Approximate values from a learned model for possibly hypothetical materials (not simulated directly):

We ran ML-r2SCAN+rVV10 on a-Ag–Ge–Sb–Te (16 at.% Ag, 14 at.% Ge, 24 at.% Sb and 46 at.% Te) (remark: a learned potential made the glass) and found that its mean nearest-neighbour bond distance is 2.85 angstrom.